{"formula": "junction between Si and Ge0.9375Sn0.0625, coherently strained to (001)-oriented Si0.5Ge0.5", "xc": "ML-HSE06 with spin–orbit coupling", "remark": "this method failed a lab check", "hole barrier from the first layer into the second [eV]": -0.94}
{"formula": "In0.125Al0.375Ga0.5N/In0.3125Al0.1875Ga0.5N on In0.3125Ga0.6875N(0001)", "xc": "ML-HSE06 with spin–orbit coupling", "remark": "this method failed a lab check", "hole barrier from the first layer into the second [eV]": -0.14}
{"formula": "junction between In0.3125Ga0.6875As0.75Sb0.25 and AlAs0.25Sb0.75, coherently strained to (001)-oriented InAs", "xc": "ML-HSE06 with spin–orbit coupling", "remark": "this method failed a lab check", "hole barrier from the first layer into the second [eV]": 0.29}
{"formula": "junction between In0.5625Ga0.4375As and GaAs0.8125Sb0.1875, coherently strained to (001)-oriented GaSb", "xc": "ML-HSE06 with spin–orbit coupling", "remark": "this method failed a lab check", "hole barrier from the first layer into the second [eV]": -0.27}
{"formula": "junction between Al0.9375Ga0.0625N and In0.3125Al0.6875N, coherently strained to (0001)-oriented GaN", "xc": "ML-HSE06 with spin–orbit coupling", "remark": "this method failed a lab check", "hole barrier from the first layer into the second [eV]": -0.50}
{"formula": "junction between GaP and In0.5Al0.125Ga0.375Sb, coherently strained to (001)-oriented InP", "xc": "ML-HSE06 with spin–orbit coupling", "remark": "this method failed a lab check", "hole barrier from the first layer into the second [eV]": -0.97}
{"formula": "Hg0.375Mg0.625Te/In0.25Ga0.75As0.25Sb0.75 on In0.875Al0.125Sb(001)", "xc": "ML-HSE06 with spin–orbit coupling", "remark": "this method failed a lab check", "hole barrier from the first layer into the second [eV]": -0.94}
{"formula": "junction between Zn0.625Cd0.375S0.8125Se0.1875 and Si0.96875Ge0.03125, coherently strained to (001)-oriented Ge", "xc": "ML-HSE06 with spin–orbit coupling", "remark": "this method failed a lab check", "hole barrier from the first layer into the second [eV]": -1.19}
{"formula": "junction between GaAs0.875Sb0.125 and In0.125Al0.875As, coherently strained to (110)-oriented InP", "xc": "ML-HSE06 with spin–orbit coupling", "remark": "this method failed a lab check", "hole barrier from the first layer into the second [eV]": 0.60}
{"formula": "junction between CdS0.75Te0.25 and In0.6875Al0.3125As, coherently strained to (110)-oriented InP", "xc": "ML-HSE06 with spin–orbit coupling", "remark": "this method failed a lab check", "hole barrier from the first layer into the second [eV]": -0.59}
{"formula": "junction between Si0.59375Ge0.28125Sn0.125 and Si0.46875Ge0.53125, coherently strained to (001)-oriented Si", "xc": "ML-HSE06 with spin–orbit coupling", "remark": "this method failed a lab check", "hole barrier from the first layer into the second [eV]": 0.17}
{"formula": "In0.0625Al0.5Ga0.4375N/In0.1875Ga0.8125N on Al0.6875Ga0.3125N(10−10)", "xc": "ML-HSE06 with spin–orbit coupling", "remark": "this method failed a lab check", "hole barrier from the first layer into the second [eV]": -0.57}